Approximate values: calculated results with some random noise added.

The approximate HSE functional places the partition energy (inside AlAs less inside GaAs) for interfacial As-site N in the AlAs/GaAs(001) heterostructure (1.56×10¹⁴ per cm²) at about -1.12 eV.
What does approximate r²SCAN give for the segregation energy per defect of the (110) twist grain boundary (Σ = 3) of Cu with its lattice site of small atomic volume left vacant? -1.16 eV.
The approximate r²SCAN value of the binding energy (positive if they attract) (v_C(-1) + v_C(-1) → v_C–v_C(-2)) for a vacancy of C next to a vacancy of C in 4H-SiC (P63mc) is about 1.9 eV.
The approximate r²SCAN result for the segregation energy (from the interior of Ge) of interstitial Br at the GaAs/Ge(110) interface (1.46×10¹⁴ per cm²) (remark: another sort of site lies lower) is -0.41 eV.
Property: top of the highest hop in which the guest moves; system: V<sub>Zr</sub>-mediated Ga<sub>Zr</sub> diffusion in rock-salt ZrN (Fm-3m) (remark: The lowest form has the vacancy as far from the guest as the definition allows, so they may repel, and be kept together only by the definition); approximate r²SCAN value: about 0.56 eV.
With exchange and correlation described by approximate HSE, the binding energy (positive if they attract) (Fermi level at the valence band's top) for As replacing Si adjacent to Mg replacing Si in low quartz (SiO<sub>2</sub>) (remark: the host may rearrange around As_Si–Mg_Si(+2); the host may rearrange around Mg_Si(+1); a lower state of Mg_Si(+1) may be missing) is about 0.24 eV.
For Pd migration by the interstitial mechanism in ZnS (F-43m, zinc-blende, charge 0), approximate HSE gives the migration barrier (in all three dimensions) as about 0.42 eV.
Estimated hole barrier from the first layer into the second for the BiAlO3/CaHfxSn1−xO3 (x = 0.5) heterojunction on a (001) BiAl0.75Y0.25O3 substrate (approximate dielectric-dependent hybrid + spin-orbit coupling): 0.9 eV.
Checked the approximate HSE binding energy (positive if they attract) (between neutral defects) for Ta on Hf's site next to a vacancy of Zr in HfZrO4 (Pc, an ordered alloy) (remark: the host may rearrange around Ta_Hf–v_Zr(0); Ta_Hf–v_Zr can rearrange into a lower defect; v_Zr(0) can rearrange into a lower defect; the host may rearrange around v_Zr(0); v_Zr can rearrange into a lower defect) and got about 3.05 eV.
The approximate HSE result for the transition level below conduction band (0/-1) of Al on Hf's site next to Mg on Hf's site in HfZrO4 (Pc, an ordered alloy) (remark: the host may rearrange around Al_Hf–Mg_Hf(0); the host may rearrange around Al_Hf–Mg_Hf(-1)) is 4.48 eV.
Note on a Σ5(310) grain boundary in tungsten with silicon replacing the host atom at the small-volume site: segregation energy per defect with approximate r²SCAN is about -0.21 eV.
We consider S incorporated on As or P sites at the In<sub>0.5</sub>Al<sub>0.5</sub>As/InP(001) heterojunction interface (1.43×10¹⁴ per cm²), for which the approximate r²SCAN energy relative to the main interface site (in place of As, in the first atomic layer of In0.5Al0.5As) is 0.0 eV.
For PtV/amorphous ZrO<sub>2</sub> (remark: a learned potential made the glass), the unrelaxed work of separation at the approximate r²SCAN level of theory is about 3.11 J/m².
The binding energy (positive if they attract) (between neutral defects) obtained with approximate HSE for C replacing O adjacent to Y replacing Zr in HfZrO<sub>4</sub> (Pc, an ordered alloy) is 2.54 eV.
The approximate r²SCAN result for the energy relative to the main interface site (in place of Ge, in the first atomic layer of Ge) of aluminum replacing germanium or silicon at the interface between the Ge layer and the Si<sub>0.25</sub>Ge<sub>0.75</sub>(001) substrate (1.59×10¹⁴ per cm²) (remark: the alloy is an ordered stand-in) is 0.0 eV.
The short answer is that the approximate r2SCAN+rVV10 with HSE06 band edges conduction offset (film less substrate) for zinc-blende ZnTe(110)/trigonal Te(10-10) is 1.7 eV.
Applied to La replacing Zr adjacent to Ta replacing Hf in HfZrO<sub>4</sub> (Pc, an ordered alloy), approximate HSE gives the binding energy (positive if they attract) (between neutral defects) as about 4.55 eV.
